Properties predicted by machine learning for materials that may not exist:

ML-r2SCAN predicts that the (001) surface plane of Y2GeSb3 (P-4m2) has an electron work function of 5.04 eV.